CoGdO3 (R-3c, rhombohedral)
functional: ML-r2SCAN
isochoric specific heat at 298 K: 0.359 J/(g K)

PdTiSrO5 (P-1, triclinic)
functional: ML-r2SCAN
isochoric specific heat at 298 K: 0.474 J/(g K)